Rough figures, taken from calculations and perturbed at random

Within approximate HSE06, C on Ga's site next to Fe on Ga's site in wurtzite GaN is found to have a binding energy in the neutral charge state of 1.82 eV.